Estimated by a model fitted to DFT

formula	symmetry	case	theory	result
3C-SiC	-	Be_C substitutional defect and a single B atom replacing Si side by side	surrogate HSE06	binding energy at E_F = mid-gap 1.23 eV
α-quartz SiO2	P3221	Be_Si substitutional defect next to the O vacancy	ML-predicted HSE06	binding energy of the complex formed via Be_Si(0) + v_O(0) → Be_Si–v_O(0) 5.35 eV
HfO2	Pca21	As at an O site next to F on the O site	ML-estimated HSE06	binding energy when E_F lies at the conduction band's bottom 0.59 eV
diamond cubic Si	-	Al on Si's site next to O on Si's site	ML-predicted HSE06	charge-conserving binding energy for Al_Si(-1) + O_Si(+1) → Al_Si–O_Si(0) 1.72 eV
α-Al2O3	-	W substituting for Al and Sn occupying one Al site side by side	ML-HSE06	binding energy (positive if they attract) (Sn_Al(0) + W_Al(0) → Sn_Al–W_Al(0)) 0.86 eV
wurtzite AlN	P63mc	complex of a phosphorus atom occupying a nitrogen site and scandium replacing an aluminum atom	estimated HSE06	binding energy of the complex formed via P_N(+3) + Sc_Al(0) + h⁺ → P_N–Sc_Al(+4) 0.71 eV